Approximate values from a learned model for real and hypothetical materials (not first-principles results).

| crystal | functional | remark | electron barrier from the first layer into the second [eV] |
|---|---|---|---|
| PbTiO3/BiScO3 on GdScO3(001) | an ML model of a dielectric-dependent hybrid+SOC | this method failed a lab check | 0.96 |
| β-In₀.₅Al₁.₅O₃/β-Ga₁.₅Al₀.₅O₃, pseudomorphic on β-Ga₂O₃(2̄01) | an ML model of a dielectric-dependent hybrid+SOC | this method failed a lab check | -0.66 |